ML-r2SCAN+rVV10 predicts that amorphous In55Sn28Zr17 oxide (remark: a learned potential made the glass) has a mass density of 6.5 g/cm^3.
ML-r2SCAN+rVV10 gives amorphous Hf13.5Ti10.9Nb7.7O67.9 (remark: a learned potential made the glass) a mass density of 6.4 g/cm^3.
ML-r2SCAN+rVV10 gives amorphous Zr23.7Ti6.3Hf3.3O66.7 (remark: a learned potential made the glass) a mass density of 5.7 g/cm^3.
ML-r2SCAN+rVV10 predicts that amorphous Al31.9B6.5Ba4.7O46.1N10.8 (remark: a learned potential made the glass) has a mass density of 3.3 g/cm^3.
ML-r2SCAN predicts that amorphous iron-cobalt-phosphorus (45 at.% Fe, 42 at.% Co and 13 at.% P) (remark: a learned potential made the glass) has a mass density of 7.8 g/cm^3.
ML-r2SCAN+rVV10 predicts that amorphous gallium-antimony-selenium (29 at.% Ga, 30 at.% Sb and 41 at.% Se) (remark: a learned potential made the glass) has a mass density of 5.3 g/cm^3.
ML-r2SCAN+rVV10 gives amorphous Hf37Al37Ta26 oxide (remark: a learned potential made the glass) a mass density of 7.2 g/cm^3.
ML-r2SCAN+rVV10 predicts that amorphous antimony-tellurium-selenium (47 at.% Sb, 23 at.% Te and 30 at.% Se) (remark: a learned potential made the glass) has a mass density of 5.6 g/cm^3.
ML-r2SCAN+rVV10 predicts that amorphous Hf23.8Sc17.3O29.4N29.4 (remark: a learned potential made the glass) has a mass density of 7.6 g/cm^3.
ML-r2SCAN+rVV10 predicts that amorphous Ta15Bi11.3Al3.7Ti3.3O66.7 (remark: a learned potential made the glass) has a mass density of 7.5 g/cm^3.
ML-r2SCAN+rVV10 predicts that amorphous Ta14.5Si8.2Zr5.7Al3.1O68.6 (remark: a learned potential made the glass) has a mass density of 5.5 g/cm^3.
ML-r2SCAN+rVV10 predicts that amorphous Si30Hf7.5O37.5N25 (remark: a learned potential made the glass) has a mass density of 4.1 g/cm^3.
ML-r2SCAN+rVV10 gives amorphous Si26.3Ba10.4Al6.5O25N31.8 (remark: a learned potential made the glass) a mass density of 3.7 g/cm^3.
ML-r2SCAN predicts that amorphous Co65Ni24B11 (remark: a learned potential made the glass) has a mass density of 8.6 g/cm^3.
ML-r2SCAN+rVV10 gives amorphous Al44Mo39La17 oxide (remark: a learned potential made the glass) a mass density of 4.8 g/cm^3.
ML-r2SCAN+rVV10 predicts that amorphous Ti27.7Ge7.8O51.6N12.9 (remark: a learned potential made the glass) has a mass density of 4.1 g/cm^3.